* CaHI(001) covered by PdSb2(100): ML-r2SCAN+rVV10 with HSE06 band edges (remark: this method failed a lab check) n-SBH 1.84 eV
* CaZn2As2(10-11) covered by Co2AlSi2(0001): ML-r2SCAN+rVV10 with HSE06 band edges (remark: this method failed a lab check) n-SBH 0.91 eV